Estimates, from a fitted model

Columns: ML-estimated lattice thermal conductivity [W/(m K)]; ML-estimated melting point [K]
Sr0.893Ba0.047Co4Sb12.08: 2.29 1165
Al1 Fe2 Nb1: 22.0 1947
Cu2Ga0.06Ge0.94Se3: 2.13 986
La0.89Ni0.8Fe3.2Sb12.02: 1.32 1140
Sr3Ge2Bi4: 0.82 1088
Bi1 Co1 Mg1 S1: 3.03 1233
Cu0.0098Ag0.0002Bi2Te2S: 0.91 894
Re1 Se1 Te1: 10.1 1631